Estimated by a model fitted to DFT

{"formula": "c-In2O3", "case": "Ba on In's site next to Y on In's site", "xc": "ML-estimated HSE06", "remark": "shallow levels aren't counted", "thermodynamic charge transition level (0/-1) from the valence band [eV]": 0.85}
{"formula": "wurtzite ZnO", "sg": "P63mc", "case": "nearest-neighbor pair of a F interstitial and Li in place of one Zn atom", "xc": "ML-predicted HSE06", "binding energy associated with Li_Zn(-1) + F_i(+1) → Li_Zn–F_i(0) [eV]": 1.35}
{"formula": "alpha-BeO", "case": "nearest-neighbour configuration of the Cd_Be substitutional defect and substitutional I on the O site", "xc": "ML-HSE06", "remark": "shallow levels aren't counted", "+3/+2 ionization level above the VBM [eV]": 0.34}
{"formula": "zinc-blende ZnS", "case": "Ag on Zn's site next to Se on S's site", "xc": "surrogate HSE06", "defect-pair binding energy for Ag_Zn(-1) + Se_S(0) → Ag_Zn–Se_S(-1) [eV]": 0.12}